Within ML-r2SCAN meta-GGA, amorphous Fe50Hf30Ni20 (remark: a learned potential made the glass; the modulus is about 15% above a fully relaxed glass's) is found to have an E-modulus of 118 GPa.
Within ML-r2SCAN meta-GGA, the (010) surface plane of CuTe7Se8O32 (space group P1, triclinic) is found to have an E_vac − E_VBM of 7.05 eV.
Within ML-r2SCAN meta-GGA, Na3WO3F3 (space group R3) is found to have a static relative permittivity of 6.29.
Within an ML model of a dielectric-dependent hybrid + spin-orbit coupling, β-Al0.75In0.25GaO3/β-Al0.5In0.25Ga1.25O3 on β-Al0.75Ga1.25O3(−201) (remark: this method failed a lab check) is found to have a barrier height for electrons going from β-Al0.75In0.25GaO3 to β-Al0.5In0.25Ga1.25O3 of -0.25 eV.